Machine-learning estimates, not calculations

[estimated r²SCAN+rVV10] Fm-3m RbI(110) on Pnma GdAlO3(001): work of separation = 0.4 J m⁻²
[estimated r²SCAN+rVV10] antifluorite K2S (111) with a hexagonal LaZn5 (0001) overlayer (remark: this method failed a lab check: work of separation): work of separation = 0.7 J m⁻²
[estimated r²SCAN+rVV10] rhombohedral InBO3 (10-11) with an orthorhombic CsCuO (100) overlayer: work of separation = 1.3 J m⁻²
[estimated r²SCAN+rVV10] fcc Cu (110) with an orthorhombic HfSi2 (010) overlayer: work of separation = 3.9 J m⁻²
[estimated r²SCAN+rVV10] hexagonal MgTe (10-10) with a cubic ZrN (100) overlayer (remark: this method failed a lab check: work of separation): work of separation = 0.7 J m⁻²
[estimated r²SCAN+rVV10] R-3m Pt2Te3(0001) on P63/mmc AuSn(10-11): work of separation = 0.7 J m⁻²
[estimated r²SCAN+rVV10] orthorhombic TlI (001) with a monoclinic Cu2SiSe3 (010) overlayer: work of separation = 0.4 J m⁻²
[estimated r²SCAN+rVV10] orthorhombic Al2TiO5 (011) with a TiSi2 (010) [Cmcm] overlayer (remark: this method failed a lab check: work of separation): work of separation = 1.4 J m⁻²
[estimated r²SCAN+rVV10] hexagonal Cr2AlC (0001) with a trigonal Ti3O (0001) overlayer: work of separation = 5.8 J m⁻²
[estimated r²SCAN+rVV10] Pm-3m VRh3(110) on Pm-3m PbTiO3(110) (remark: this method failed a lab check: work of separation): work of separation = 3 J m⁻²
[estimated r²SCAN+rVV10] tetragonal TaP (103) with an orthorhombic HfSi (210) overlayer: work of separation = 2.3 J m⁻²
[estimated r²SCAN+rVV10] A15 Nb3Te (100) with a hexagonal LaGa2 (0001) overlayer: work of separation = 2.9 J m⁻²
[estimated r²SCAN+rVV10] hexagonal YB2 (11-20) with an orthorhombic SrNbO3 (100) overlayer: work of separation = 3 J m⁻²
[estimated r²SCAN+rVV10] cubic Cu3VS4 (100) with a tetragonal Hf5Te4 (110) overlayer (remark: this method failed a lab check: work of separation): work of separation = 1.1 J m⁻²
[estimated r²SCAN+rVV10] trigonal CaCd2P2 (0001) with a cubic CoSi2 (111) overlayer (remark: this method failed a lab check: work of separation): work of separation = 1 J m⁻²
[estimated r²SCAN+rVV10] P63mc CdS(10-10) on R-3m Sr2NI(10-14): work of separation = 0.7 J m⁻²
[estimated r²SCAN+rVV10] tetragonal SnO2 (110) with a tetragonal TaO2 (100) overlayer (remark: this method failed a lab check: work of separation): work of separation = 1.9 J m⁻²
[estimated r²SCAN+rVV10] cubic CoSi (111) with a trigonal HfTe2 (0001) overlayer: work of separation = 1.2 J m⁻²
[estimated r²SCAN+rVV10] 413 MAX phase AlTi4N3 (0001) with an orthorhombic Cu3Ge (100) overlayer: work of separation = 4.1 J m⁻²
[estimated r²SCAN+rVV10] cubic Rb2Te (111) with a columbite CaNb2O6 (100) overlayer: work of separation = 1 J m⁻²
[estimated r²SCAN+rVV10] bcc Ta (100) with a hexagonal Nb3S4 (11-20) overlayer: work of separation = 2.6 J m⁻²
[estimated r²SCAN+rVV10] cubic Ir3Ge7 (100) with an orthorhombic ZrSi (010) overlayer: work of separation = 2.3 J m⁻²
[estimated r²SCAN+rVV10] rock-salt MgO (100) with a hexagonal K3As (10-11) overlayer: work of separation = 0.3 J m⁻²
[estimated r²SCAN+rVV10] rhombohedral Ca2PI (0001) with a trigonal TiTe2 (0001) overlayer (remark: this method failed a lab check: work of separation): work of separation = 0.1 J m⁻²
[estimated r²SCAN+rVV10] tetragonal Cu2CdSiTe4 (001) with a tetragonal Ni3P (100) overlayer (remark: this method failed a lab check: work of separation): work of separation = 1.5 J m⁻²
[estimated r²SCAN+rVV10] tetragonal TiAlN2 (001) [rock salt (100)] with a cubic LaS (100) overlayer: work of separation = 1 J m⁻²
[estimated r²SCAN+rVV10] Cmcm FeAl6(100) on F-43m ZnTe(110) (remark: this method failed a lab check: work of separation): work of separation = 1 J m⁻²
[estimated r²SCAN+rVV10] orthorhombic Rb2P3 (111) with a wurtz-kesterite Ag2ZnSiS4 (010) overlayer: work of separation = 0.5 J m⁻²
[estimated r²SCAN+rVV10] Pnma NiSi(111) on I4/mmm CsAuCl3(112) (remark: this method failed a lab check: work of separation): work of separation = 1.7 J m⁻²
[estimated r²SCAN+rVV10] cubic Ag2O (110) with an orthorhombic Ag3PS4 (100) overlayer: work of separation = 1 J m⁻²
[estimated r²SCAN+rVV10] orthorhombic InI (111) with a fcc Cu (100) overlayer (remark: this method failed a lab check: work of separation): work of separation = 1 J m⁻²
[estimated r²SCAN+rVV10] Fm-3m AgBr(111) on F-43m CdS(111)A: work of separation = 0.9 J m⁻²